Machine-learning estimates, not calculations

Task: estimate the ML-r2SCAN+rVV10 result for Pm-3m ScRh3(111) on P-3m1 SrZn2As2(0001) (remark: this method failed a lab check: work of separation).
Answer: work of separation 2.3 J/m²

Task: estimate the ML-r2SCAN+rVV10 result for the interface between Al3Sc(111) and RuB2(210) (ruthenium diboride structure) (remark: this method has passed no lab check, and failed one on pairs that react).
Answer: work of separation 3.07 J/m²

Q: What does ML-r2SCAN+rVV10 give for YSi(001) [Cmcm] grown on CaH2(011) [Pnma] (remark: this method failed a lab check: work of separation)?
A: The work of separation is 1.19 J/m².

Q: What does ML-r2SCAN+rVV10 give for Pd(110) [Fm-3m] grown on ZrTe(11-20) [P-6m2]?
A: The work of separation is 3.43 J/m².

Q: What does ML-r2SCAN+rVV10 give for I-42d ZnSiAs2(110) on Fm-3m RbCl(100)?
A: The work of separation is 0.2 J/m².

Q: What does ML-r2SCAN+rVV10 give for Zn2SnO4(001) [Imma] [spinel (100)] grown on Cu2ZnSiTe4(001) [I-42m]?
A: The work of separation is 0.96 J/m².

Task: estimate the ML-r2SCAN+rVV10 result for GdVO4(110) [I41/amd] grown on LiRhO2(0001) [R-3m].
Answer: work of separation 0.75 J/m²

Task: estimate the ML-r2SCAN+rVV10 result for Ir(111) [Fm-3m] grown on ScSe(100) [Fm-3m].
Answer: work of separation 2.93 J/m²

Q: What does ML-r2SCAN+rVV10 give for Co2FeAl(111) [Fm-3m] grown on InN(10-10) [P63mc] (remark: this method failed a lab check: work of separation)?
A: The work of separation is 2.57 J/m².

Q: What does ML-r2SCAN+rVV10 give for the interface between Fe(110) and CoSi(110) (FeSi structure) (remark: this method has passed no lab check, and failed one on pairs that react)?
A: The work of separation is 3.6 J/m².

Task: estimate the ML-r2SCAN+rVV10 result for TaB(010) [Cmcm] grown on Ga2O3(01-12) [R-3c] (remark: this method failed a lab check: work of separation).
Answer: work of separation 3.22 J/m²

Task: estimate the ML-r2SCAN+rVV10 result for PtAs2(100) [Pa-3] grown on CdSnP2(100) [I-42d].
Answer: work of separation 1.26 J/m²

Task: estimate the ML-r2SCAN+rVV10 result for Pr(0001) [P63/mmc] grown on LiPd(0001) [P-6m2].
Answer: work of separation 2.98 J/m²

Q: What does ML-r2SCAN+rVV10 give for Pd(111) [Fm-3m] grown on ZrTe3(001) [P21/m]?
A: The work of separation is 1.69 J/m².

Task: estimate the ML-r2SCAN+rVV10 result for MoO2(001) [P42/mnm] grown on Mo5Si3(100) [I4/mcm].
Answer: work of separation 3.04 J/m²

Task: estimate the ML-r2SCAN+rVV10 result for the interface between Ce(111) and Y2SiO5(001) (X2 oxyorthosilicate structure) (remark: this method failed a lab check: a work of adhesion's change between two substrates).
Answer: work of separation 1.55 J/m²

Q: What does ML-r2SCAN+rVV10 give for SrGa4(101) [I4/mmm] grown on SnSe(100) [Pnma] (remark: this method failed a lab check: work of separation)?
A: The work of separation is 0.83 J/m².

Q: What does ML-r2SCAN+rVV10 give for HfGe2(001) [Cmcm] grown on ScGe2(010) [Cmcm]?
A: The work of separation is 2.25 J/m².

Task: estimate the ML-r2SCAN+rVV10 result for Pt3Si(10-1) [C2/m] grown on TiW(110) [Fd-3m] [bcc (110)].
Answer: work of separation 4.41 J/m²

Q: What does ML-r2SCAN+rVV10 give for YSi2(101) [I41/amd] grown on ZnSb(001) [Pbca] (remark: this method failed a lab check: work of separation)?
A: The work of separation is 1.19 J/m².

Q: What does ML-r2SCAN+rVV10 give for MoO2(010) [P21/c] grown on PtCoO2(01-12) [R-3m]?
A: The work of separation is 1.03 J/m².

Q: What does ML-r2SCAN+rVV10 give for MgPd(110) [Pm-3m] grown on KAuO2(010) [Pmmm] (remark: this method failed a lab check: work of separation)?
A: The work of separation is 0.23 J/m².

Q: What does ML-r2SCAN+rVV10 give for InTaO4(010) [P2/c] grown on BaNiF6(10-10) [R-3m]?
A: The work of separation is 0.56 J/m².

Task: estimate the ML-r2SCAN+rVV10 result for PdHg(101) [P4/mmm] grown on Ba2ZrO4(001) [I4/mmm] (remark: this method failed a lab check: work of separation).
Answer: work of separation 0.65 J/m²

Q: What does ML-r2SCAN+rVV10 give for YB12(111) [Fm-3m] grown on Ba3Nb2O8(0001) [R-3m] (remark: this method failed a lab check: work of separation)?
A: The work of separation is 0.42 J/m².

Q: What does ML-r2SCAN+rVV10 give for Pt3Sn(111) on Si-ended RuSi(111) (caesium chloride structure) (remark: this method has passed no lab check, and failed one on pairs that react)?
A: The work of separation is 3.26 J/m².

Q: What does ML-r2SCAN+rVV10 give for the interface between Ca(001) and V2C(111) (ζ-Fe2N structure) (remark: this method has passed no lab check, and failed one on pairs that react)?
A: The work of separation is 2.09 J/m².

Q: What does ML-r2SCAN+rVV10 give for Sb(0001) [R-3m] grown on GaP(110) [F-43m] (remark: this method failed a lab check: work of separation)?
A: The work of separation is 0.4 J/m².

Task: estimate the ML-r2SCAN+rVV10 result for Y(0001) on WSi-ended W5Si3(110) (W5Si3 structure) (remark: this method has passed no lab check, and failed one on pairs that react).
Answer: work of separation 3.56 J/m²

Q: What does ML-r2SCAN+rVV10 give for Co2FeAl(110) [Fm-3m] grown on YSi(001) [Cmcm]?
A: The work of separation is 2.68 J/m².

Task: estimate the ML-r2SCAN+rVV10 result for Pt(111) [Fm-3m] grown on Ba2HfS4(001) [I4/mmm] (remark: this method failed a lab check: work of separation).
Answer: work of separation 1.52 J/m²

Q: What does ML-r2SCAN+rVV10 give for P3221 SiO2(10-10) on F-43m AlSb(110)?
A: The work of separation is 1.79 J/m².